Surrogate-model predictions

Li3NbO4 (110) (I-43m) on AlAs (110) (F-43m)
functional: surrogate r2SCAN+rVV10
work of separation (WoS): 0.8 J m-2